Estimates for ideal, clean interfaces

formula	theory	remark	work per unit area to separate the interface into two free surfaces [J m⁻²]
NdTe(100)/YAg(111) interface	ML-estimated r2SCAN+rVV10	-	1.3
CuSe₂(010)/TiGa₃(101) interface	ML-estimated r2SCAN+rVV10	-	2
I-43d Cu15Si4(110) on Fm-3m Pt(111)	ML-estimated r2SCAN+rVV10	-	3.8
Cu₂GeTe₃(121)/Ni₃Se₂(011̄2) interface	ML-estimated r2SCAN+rVV10	-	1
NbP(001)/BaTe₂(112) interface	ML-estimated r2SCAN+rVV10	this method failed a lab check: work of separation	2.3
Ba₃P₁₄(010)/GdScO₃(100) interface	ML-estimated r2SCAN+rVV10	-	0.7
Ca₄P₂O(110)/Nd₂O₂Se(011̄1) interface	ML-estimated r2SCAN+rVV10	-	0.8
RbLaO₂(0001)/rhombohedral MoS₂(0001) interface	ML-estimated r2SCAN+rVV10	-	0.3